Provenance: each value below was estimated by a machine-learned model emulating the named method, and none was calculated or measured. Some random noise has been added.

The value we adopt for the ML-r2SCAN segregation energy per dopant atom of a single Pd interstitial sitting between the Sb film and the Ge(001) surface (remark: an idealized interface) is -0.80 eV.
If you need the segregation energy per atom (most stable interface position minus a position inside the semiconductor) for the Ta_i defect at the buried interface of Lu5Si3 (relaxed from COD 7222809)-covered Si(001) (remark: an idealized interface), ML-r2SCAN gives -3.3 eV.
Next is AgMg(110)/LaScO3(100) (orthorhombic perovskite structure) with a sheet density of 1.1e15 Mn atoms per cm² between film and substrate (remark: this method failed a lab check: a work of adhesion's change between two substrates), where ML-r2SCAN+rVV10 puts the relaxed separation work (lower of the values for leaving the impurity on the film or on the substrate) at 2.0 J/m2.
For the defect in Ge (Fd-3m) made by adding an interstitial Li atom to a vacancy with three Be on neighbouring lattice sites, we find the ML-HSE06 neutral-interstitial binding energy to be 1.62 eV.
Within ML-r2SCAN, the interface segregation energy (referenced to the dopant inside the semiconductor, negative if the best interface site attracts it) for the H_i defect at the boundary between Si(111) and a film of Ta5Si3 (relaxed from COD 1528331) (remark: an idealized interface) comes to -1.3 eV.
If you need the pair binding strength (energy by which the neutral pair lies below its separate neutral constituents) for a single S interstitial and the As-on-Ge substitution in adjacent positions in the SiGe, ordered as zinc blende (the real alloy is random) lattice, ML-HSE06 gives about 0.86 eV.
For the Cd(0001)/ZrO2(100) (polar orthorhombic hafnia structure) boundary decorated with 2.6 P atoms per square nanometre (remark: this method failed a lab check: a work of adhesion's change between two substrates), the interfacial work of separation at the ML-r2SCAN+rVV10 level of theory is 0.6 J/m².
The ML-r2SCAN+rVV10 number for the relaxed work of separation (impurity left on the energetically preferred surface) of the Sb(0001)/Al2O3(0001) (corundum structure) interface with 9.5e14 F atoms per square centimetre (remark: this method failed a lab check: a work of adhesion's change between two substrates) is 1.34 J/m².
Method: ML-r2SCAN; property: bulk-to-interface segregation energy; structure: substitutional Te on the Si site sitting between the Hf5Ga3 film and the SiGe(110) surface (remark: an idealized interface); value: -2.1 eV.
If ML-HSE06 is used for Zr on the Al sublattice as a nearest neighbour of the Mg-on-Al substitution in wurtzite AlN, the resulting pairing energy (isolated neutral defects minus neutral pair, positive if bound) is about 4.86 eV.
For Au occupying one Ge site in the first coordination shell of the Co_i defect in SiGe, ordered as zinc blende (the real alloy is random), the neutral-pair binding energy (positive when the pair is more stable than its separate neutral parts) at the ML-HSE06 level of theory is 1.2 eV.
With the ML-HSE06 functional, the binding energy (energy released when two neutral defects form a neutral pair) for a single La atom replacing Si directly beside a single Li interstitial in silicon works out to about 2.09 eV.
The binding energy (cost of moving the two defects far apart, all species neutral) for a single Pd interstitial as a nearest neighbour of a single C atom replacing Ti in TiO2 (I41/amd), according to ML-HSE06, is 0.86 eV.
The entry for Nb occupying one Si site immediately neighbouring the B_Si substitutional defect in SiGe, ordered as zinc blende (the real alloy is random) records the ML-HSE06 binding energy (cost of moving the two defects far apart, all species neutral) as 1.2 eV.
Using ML-HSE06, we find that the interstitial binding energy (relative to the existing neutral cluster and a distant neutral interstitial, positive if bound) for one N atom in an interstitial position added to a dopant-vacancy complex of composition Mg4V in germanium is about 4.88 eV.
